Surrogate-model predictions

I41/amd Sn(100) on Cmcm NaAlF4(010) / estimated r2SCAN+rVV10 (remark: this method failed a lab check: work of separation) / ideal work of separation (W_sep) 0.21 J/m²
Pbcn FeAl₃Si₂(001)/Fm3̄m TiC(100) stack / estimated r2SCAN+rVV10 / ideal work of separation (W_sep) 3.1 J/m²